Formula & Method & Remark & φBn [eV] \\
\hline
cubic vanadium nitride (100) contact to cubic perovskite potassium tantalate (100) & ML-r²SCAN+rVV10 with HSE06 band edges & this method failed a lab check & -0.09 \\
tetragonal diplatinum silicide (101) contact to orthorhombic ruthenium diarsenide (101), fit 2 & ML-r²SCAN+rVV10 with HSE06 band edges & this method failed a lab check & 0.54 \\
cubic LaMg(110) contact to C-type lutetium pyrosilicate (110) & ML-r²SCAN+rVV10 with HSE06 band edges & this method failed a lab check & 1.34 \\
monoclinic tantalum diantimonide (20-1) contact to monoclinic niobium pentoxide (100) & ML-r²SCAN+rVV10 with HSE06 band edges & this method failed a lab check & 0.38 \\
rhombohedral PdCoO2(0001) contact to monoclinic Cu2SiSe3(010) & ML-r²SCAN+rVV10 with HSE06 band edges & this method failed a lab check & 0.61 \\
monoclinic Pt6Si5(001) contact to cubic sodium chloride (110), fit 3 & ML-r²SCAN+rVV10 with HSE06 band edges & this method failed a lab check & 2.75 \\
α-Tl(10-11) contact to normal spinel magnesium indium sulfide (100) & ML-r²SCAN+rVV10 with HSE06 band edges & this method failed a lab check & 0.32 \\
tetragonal Mn3Ga(112) contact to hexagonal magnesium telluride (11-20) & ML-r²SCAN+rVV10 with HSE06 band edges & this method failed a lab check & 1.20 \\
tetragonal tantalum arsenide (001) contact to tetragonal copper gallium diselenide (103) & ML-r²SCAN+rVV10 with HSE06 band edges & this method failed a lab check & 0.65 \\
cubic zirconium nitride (100) contact to orthorhombic perovskite barium titanate (100) & ML-r²SCAN+rVV10 with HSE06 band edges & this method failed a lab check & 0.21 \\
cubic titanium nitride (100) contact to Ag2ZrF6(10-10) [P-31m] & ML-r²SCAN+rVV10 with HSE06 band edges & this method failed a lab check & 0.57 \\
orthorhombic Y3Ge4(001) contact to orthorhombic aluminum tantalate (010) & ML-r²SCAN+rVV10 with HSE06 band edges & this method failed a lab check & 0.54 \\
body-centered cubic tungsten(110) contact to rhombohedral RbHoS2(10-11) & ML-r²SCAN+rVV10 with HSE06 band edges & this method failed a lab check; 4f levels left out & 0.61 \\
face-centered cubic gold(111) contact to triclinic magnesium pyrovanadate (001) & ML-r²SCAN+rVV10 with HSE06 band edges & this method failed a lab check & 0.76 \\
cubic titanium nitride (100) contact to monoclinic magnesium tantalate (201) & ML-r²SCAN+rVV10 with HSE06 band edges & this method failed a lab check & 0.59 \\
P63/mmc C(0001) on I4122 CdAs2(100) & ML-r²SCAN+rVV10 with HSE06 band edges & this method failed a lab check & 0.59 \\
P6/mmm TiB2(10-12) on P63mc AlN(11-20) & ML-r²SCAN+rVV10 with HSE06 band edges & this method failed a lab check & 2.40 \\
cubic zirconium dodecaboride (111) contact to cubic zinc sulfide (110) & ML-r²SCAN+rVV10 with HSE06 band edges & this method failed a lab check & 0.97 \\
face-centered cubic actinium(100) contact to cubic cadmium telluride (110) & ML-r²SCAN+rVV10 with HSE06 band edges & this method failed a lab check & 0.10 \\
Cmcm TiSi2(010) on Fdd2 Sr3P4(110) & ML-r²SCAN+rVV10 with HSE06 band edges & this method failed a lab check & 0.51 \\
face-centered cubic platinum(100) contact to monoclinic indium germanate (010), fit 3 & ML-r²SCAN+rVV10 with HSE06 band edges & this method failed a lab check & 0.88 \\
cubic SrPd2(111) contact to hexagonal lithium arsenide (0001) & ML-r²SCAN+rVV10 with HSE06 band edges & this method failed a lab check & -0.07 \\
P-3m1 ZrTe2(0001) on Pnma SrHfO3(010) & ML-r²SCAN+rVV10 with HSE06 band edges & this method failed a lab check & 4.07 \\
Fm-3m ZrB12(110) on Fd-3m ZnGa2O4(100) & ML-r²SCAN+rVV10 with HSE06 band edges & this method failed a lab check & 0.61 \\
orthorhombic BaAg2(011) contact to trigonal tin disulfide (0001) & ML-r²SCAN+rVV10 with HSE06 band edges & this method failed a lab check & 0.33 \\
face-centered cubic platinum(111) contact to tetragonal Cu2HgGeS4(103), fit 2 & ML-r²SCAN+rVV10 with HSE06 band edges & this method failed a lab check & 0.36 \\
hexagonal ruthenium(10-10) contact to tetragonal silver aluminum sulfide (110) & ML-r²SCAN+rVV10 with HSE06 band edges & this method failed a lab check & 1.25 \\
body-centered cubic tungsten(110) contact to tetragonal K2MgH4(001) & ML-r²SCAN+rVV10 with HSE06 band edges & this method failed a lab check & 2.11 \\
TiAl3-type NbGa3(112) contact to cubic lanthanum oxide (110) & ML-r²SCAN+rVV10 with HSE06 band edges & this method failed a lab check & 1.70 \\
Cmcm CaTi2O4(001) on Fm-3m MgO(100) & ML-r²SCAN+rVV10 with HSE06 band edges & this method failed a lab check & 2.21 \\
hcp erbium(10-10) contact to tetragonal terbium oxytelluride (102), fit 2 & ML-r²SCAN+rVV10 with HSE06 band edges & this method failed a lab check; 4f levels left out & 0.13 \\
D03 triiron silicide (110) contact to rhombohedral calcium hexafluoroplatinate (01-12) & ML-r²SCAN+rVV10 with HSE06 band edges & this method failed a lab check & 1.34 \\